# Machine-learning estimates (not simulated directly)

When SmPa₂In₄I₈Br₃Cl₄ (C2) is calculated with ML-r²SCAN, the ε∞ (r2SCAN) is 4.29. We ran ML-r²SCANh on In₂Si₄O₁₁ (C2/c) and found that its ε∞ is 2.82. When AgInSiSe4 (I-4) is calculated with ML-r²SCAN, the ε∞ (r2SCAN) is 6.73. We ran ML-HSE on Ba(IO3)2 (P21/c) and found that its ε∞ is 3.34.